{"formula": "CdNiTe2", "sg": "P-4m2, no. 115", "xc": "ML-r2SCAN+rVV10", "44 component of the elastic stiffness tensor in Voigt notation [GPa]": 15.9}
{"formula": "Mn3GeP", "sg": "I4/mcm, no. 140", "xc": "ML-DFT (r2SCAN)", "K [GPa]": 88}
{"formula": "Mg3B18C2", "sg": "R-3m, no. 166", "xc": "ML-r2SCAN shifted to the HSE06 gap", "Δn at 589 nm": 0.095}
{"formula": "BiIn(BO3)2", "sg": "R-3, no. 148", "case": "300 K", "xc": "ML-DFT (r2SCAN)", "frequency below which phonons contribute 50% of κL [cm-1]": 56.8}